According to ML-r2SCAN+rVV10, a-Si<sub>0.84</sub>B<sub>0.16</sub>ON<sub>0.613</sub> (remark: a learned potential made the glass) has a Young's modulus of elasticity of 118 GPa.